Estimated by a model fitted to DFT

Compound	Theory	Remark	Work of separation [J m-2]
R-3c Ti2O3(0001) deposited on Fm-3m BaF2(111)	estimated r²SCAN+rVV10	this method failed a lab check: work of separation	1.02
Pm-3m MgAg(100) deposited on Fm-3m Ag(111)	estimated r²SCAN+rVV10	-	1.97
Pnma Ir2Si(001) on Pnma Sb2S3(101)	estimated r²SCAN+rVV10	this method failed a lab check: work of separation	2.04
film of Ba(110) on scheelite-type BaWO4(001)	estimated r²SCAN+rVV10	this method failed a lab check: a work of adhesion's change between two substrates	0.64